ML estimates (not calculations).

compound & symmetry & functional & result \\
\hline
Sr2Ni4PdGe3 & Cmmm & ML-DFT (r2SCAN) & plasma frequency ωp 3.93 eV \\
V5Ge2Ga & I4/mcm & ML-DFT (r2SCAN) & plasma frequency ωp 1.81 eV \\
Co2Re9Bi2O14 & Aea2 & ML-DFT (r2SCAN) & plasma frequency ωp 1.62 eV \\
Sr6Zn5Al & Immm & ML-DFT (r2SCAN) & plasma frequency ωp 4.06 eV \\
CsCo2Al9 & P6/mmm & ML-DFT (r2SCAN) & plasma frequency ωp 3.08 eV \\
Ba6Ge3P8Pd14Pt3 & P4/mmm & ML-DFT (r2SCAN) & plasma frequency ωp 3.51 eV \\
ScMg2Au9 & R-3m & ML-DFT (r2SCAN) & plasma frequency ωp 4.91 eV \\
Mn3FeIr4 & Pmmm & ML-r²SCAN, from the Fermi surface & average plasma frequency 4.04 eV \\